Rough figures, taken from calculations and perturbed at random.

Approximate HSE06 hybrid DFT puts the binding energy of the complex (Fermi level at the host's own trapped hole's level, positive means attraction) for the Zr_Ga-V_O associate in monoclinic gallium oxide (remark: Zr_Ga–v_O(+3) has rearranged away from the named sites) at about -1.0 eV.
At the approximate r2SCAN meta-GGA level, the maximum saddle-point energy of jumps in which the solute moves for P migration by the vacancy mechanism in AlN (P63mc, wurtzite, on N's site, paired with a vacancy of N, charge +1) is 3.65 eV.
Result for vacancy-assisted diffusion of substitutional O on S sites in molybdenum disulfide (MoS₂) (P6₃/mmc, no. 194, bulk 2H, net charge 0) (remark: At the highest saddle the closed shell isn't the lowest electronic state; If the spin changes on the way, to 2 unpaired electrons, the barrier in r2SCAN could be as low as 2.74 eV; If the spin changes on the way, to 2 unpaired electrons, the barrier in HSE06 could be as low as 2.54 eV), approximate r2SCAN meta-GGA level, maximum saddle-point energy of jumps in which the solute moves: about 3.05 eV.
The approximate r2SCAN meta-GGA value of the lowest energy found at a separation of 4.41 Å relative to the nearest-neighbor pair (charge state 0) for F on O's site next to K on Sn's site in α-SnO (P4/nmm) is about 0.27 eV.
Method: approximate HSE06 hybrid DFT; property: binding energy of the complex (neutral defects, positive means attraction); structure: the F_O-Lu_Hf associate in m-hafnium oxide; value: 5.79 eV.
The approximate r2SCAN meta-GGA result for the unrelaxed work of adhesion of a Pd₃Cu/a-ZrO₂ gate stack (remark: a learned potential made the glass) is 1.1 J m-2.
In the approximate r2SCAN meta-GGA description of S in the Ag matrix (T = 500 K), the strongest segregation energy is about -0.77 eV.
For a PtTeSe/MoSeS heterobilayer, the approximate r2SCAN+rVV10 with HSE06 band edges conduction-band offset (PtTeSe minus MoSeS) is -0.56 eV.
For a system consisting of the O_N-Hᵢ associate in β-silicon nitride (P6₃/m, no. 176) (remark: the host may rearrange around O_N–H_i(0); the host may rearrange around O_N(0)), the approximate HSE06 hybrid DFT binding energy of the complex (neutral defects, positive means attraction) is 3.7 eV.
Modelling the N_O-Liᵢ associate in m-hafnium oxide with approximate HSE06 hybrid DFT, one finds that the binding energy of the complex (neutral defects, positive means attraction) is about 4.1 eV.
For the Eb(sol–vac) (attraction positive) for vacancy-assisted diffusion of substitutional Nb on Ni sites in nickel (Ni) (Fm-3m, no. 225, fcc), the approximate r2SCAN meta-GGA value is about 0.23 eV.
